# Predictions of a model fitted to DFT for known or invented materials (not simulated directly)

formula	symmetry	functional	ρ_calc [g cm⁻³]
yttrium antimonide (YSb)	Ama2, #40	ML-r²SCAN+rVV10	5.9